Estimates, from a fitted model

Columns: ML-estimated energy gap [eV]; ML-estimated formation enthalpy [eV/atom]; ML-estimated Debye temperature θ_D [K]
Li2Zn0.08Hg0.92O2: 3.31 -1.51 272
La1.75Bi0.25S3: 1.98 -2.16 283
Sr0.03Ca0.97H2: 4.06 -0.62 542
AlSe: 2.32 -0.98 243
FeGaBi2O6: 2.24 -1.57 317
AgV3Te2O12: 2.24 -1.77 322
Gd0.97La0.03Al3B4O12: 7.08 -3.19 702
Zn0.75Cd0.25Te: 2.00 -0.56 204
Ba3La0.97Ga0.03Nb3O12 (R-3, no. 148): 4.10 -3.26 379
SnTe0.45Se0.28S0.07O0.2: 0.56 -0.52 177
SnCdK2S4: 2.85 -1.03 208
Hg2Zn2MgTe5: 1.15 -0.48 170
Na2NiSe8Si3: 1.76 -0.72 191
Ca2B4Ni2O10: 4.23 -2.58 616
Zn0.994Sb0.006O: 3.27 -1.81 423
CdCs2P4H12O18: 6.06 -1.77 290